Properties predicted by machine learning for materials that may not exist

junction between Si0.75Ge0.15625Sn0.09375 and germanium grown on GaAs(110) by ML-HSE06 + spin-orbit coupling (remark: this method failed a lab check) → barrier height for holes going from Si0.75Ge0.15625Sn0.09375 to Ge -0.39 eV
junction between Ga0.5In0.5Sb and Ga0.8125In0.1875Sb grown on GaSb(001) by ML-HSE06 + spin-orbit coupling (remark: this method failed a lab check) → barrier height for holes going from In0.5Ga0.5Sb to In0.1875Ga0.8125Sb 0.09 eV
In0.375Ga0.625As0.875Sb0.125/AlAs0.25Sb0.75 on InAs0.5P0.5(110) by ML-HSE06 + spin-orbit coupling (remark: this method failed a lab check) → barrier height for holes going from In0.375Ga0.625As0.875Sb0.125 to AlAs0.25Sb0.75 0.06 eV
junction between Al0.25In0.75P and AlP0.4375As0.5625 grown on In0.75Al0.25P(001) by ML-HSE06 + spin-orbit coupling (remark: this method failed a lab check) → barrier height for holes going from In0.75Al0.25P to AlAs0.5625P0.4375 -0.03 eV
junction between MgSe0.75S0.25 and Al0.9375Ga0.0625As0.625Sb0.375 grown on GaAs(001) by ML-HSE06 + spin-orbit coupling (remark: this method failed a lab check) → barrier height for holes going from MgS0.25Se0.75 to Al0.9375Ga0.0625As0.625Sb0.375 -2.21 eV
junction between Mg0.1875Zn0.8125Se and In0.4375Al0.5625As0.375P0.625 grown on GaAs(001) by ML-HSE06 + spin-orbit coupling (remark: this method failed a lab check) → barrier height for holes going from Zn0.8125Mg0.1875Se to In0.4375Al0.5625As0.375P0.625 -0.56 eV
Al0.875Ga0.125As0.5P0.5/In0.3125Al0.6875P on GaP(001) by ML-HSE06 + spin-orbit coupling (remark: this method failed a lab check) → barrier height for holes going from Al0.875Ga0.125As0.5P0.5 to In0.3125Al0.6875P 0.13 eV
Al0.0625Ga0.9375As0.5P0.5/Ge on Ge(110) by ML-HSE06 + spin-orbit coupling (remark: this method failed a lab check) → barrier height for holes going from Al0.0625Ga0.9375As0.5P0.5 to Ge -0.80 eV
InAs0.9375P0.0625/In0.5Al0.5As on In0.375Ga0.625As(001) by ML-HSE06 + spin-orbit coupling (remark: this method failed a lab check) → barrier height for holes going from InAs0.9375P0.0625 to In0.5Al0.5As 0.41 eV
junction between GaSb0.75As0.25 and In0.5625Ga0.4375As0.8125Sb0.1875 grown on In0.5Al0.5As(001) by ML-HSE06 + spin-orbit coupling (remark: this method failed a lab check) → barrier height for holes going from GaAs0.25Sb0.75 to In0.5625Ga0.4375As0.8125Sb0.1875 0.35 eV
junction between Ga0.5In0.5As and Al0.3125Ga0.6875As0.4375Sb0.5625 grown on GaSb(001) by ML-HSE06 + spin-orbit coupling (remark: this method failed a lab check) → barrier height for holes going from In0.5Ga0.5As to Al0.3125Ga0.6875As0.4375Sb0.5625 -0.16 eV
Al0.0625Ga0.9375As/AlN0.3125P0.6875 on GaAs(001) by ML-HSE06 + spin-orbit coupling (remark: this method failed a lab check) → barrier height for holes going from Al0.0625Ga0.9375As to AlN0.3125P0.6875 0.79 eV
Al0.1875Ga0.8125As0.1875P0.8125/GaAs0.25P0.75 on Al0.25Ga0.75P(001) by ML-HSE06 + spin-orbit coupling (remark: this method failed a lab check) → barrier height for holes going from Al0.1875Ga0.8125As0.1875P0.8125 to GaAs0.25P0.75 -0.17 eV
junction between Zn0.8125Mg0.1875O and Ga0.875Al0.125N grown on AlN(0001) by ML-HSE06 + spin-orbit coupling (remark: this method failed a lab check) → barrier height for holes going from Mg0.1875Zn0.8125O to Al0.125Ga0.875N 0.04 eV
junction between AlP0.8125As0.1875 and MgTe0.25S0.75 grown on GaAs(110) by ML-HSE06 + spin-orbit coupling (remark: this method failed a lab check) → barrier height for holes going from AlAs0.1875P0.8125 to MgS0.75Te0.25 0.56 eV
CdSe0.9375S0.0625/In0.25Al0.75As0.5Sb0.5 on InAs(001) by ML-HSE06 + spin-orbit coupling (remark: this method failed a lab check) → barrier height for holes going from CdSe0.9375S0.0625 to In0.25Al0.75As0.5Sb0.5 -1.00 eV
junction between aluminum arsenide and Cd0.5625Zn0.4375S grown on GaP0.9375Sb0.0625(001) by ML-HSE06 + spin-orbit coupling (remark: this method failed a lab check) → barrier height for holes going from AlAs to Zn0.4375Cd0.5625S 1.15 eV
junction between Ga0.75In0.25As and Mg0.9375Zn0.0625Se grown on GaAs(001) by ML-HSE06 + spin-orbit coupling (remark: this method failed a lab check) → barrier height for holes going from In0.25Ga0.75As to Zn0.0625Mg0.9375Se 1.77 eV
junction between Zn0.0625Mg0.9375S0.4375Te0.5625 and ZnTe0.75S0.25 grown on InP(001) by ML-HSE06 + spin-orbit coupling (remark: this method failed a lab check) → barrier height for holes going from Zn0.0625Mg0.9375S0.4375Te0.5625 to ZnS0.25Te0.75 -0.60 eV
junction between Si0.125Ge0.8125Sn0.0625 and Al0.75In0.25P grown on GaAs(110) by ML-HSE06 + spin-orbit coupling (remark: this method failed a lab check) → barrier height for holes going from Si0.125Ge0.8125Sn0.0625 to In0.25Al0.75P 1.48 eV
junction between Ge0.75Si0.25 and Al0.875Ga0.125As grown on Ge0.9Sn0.1(001) by ML-HSE06 + spin-orbit coupling (remark: this method failed a lab check) → barrier height for holes going from Si0.25Ge0.75 to Ga0.125Al0.875As 0.91 eV
junction between Mg0.375Hg0.625Te and Mg0.75Zn0.25Te grown on Hg0.625Mg0.375Te(001) by ML-HSE06 + spin-orbit coupling (remark: this method failed a lab check) → barrier height for holes going from Hg0.625Mg0.375Te to Zn0.25Mg0.75Te 0.53 eV
In0.6875Al0.3125As/AlAs0.125Sb0.875 on GaAs0.125Sb0.875(001) by ML-HSE06 + spin-orbit coupling (remark: this method failed a lab check) → barrier height for holes going from In0.6875Al0.3125As to AlAs0.125Sb0.875 -0.28 eV
junction between Ge0.375Si0.625 and Ge0.03125Si0.96875 grown on Si0.75Ge0.25(001) by ML-HSE06 + spin-orbit coupling (remark: this method failed a lab check) → barrier height for holes going from Si0.625Ge0.375 to Si0.96875Ge0.03125 0.25 eV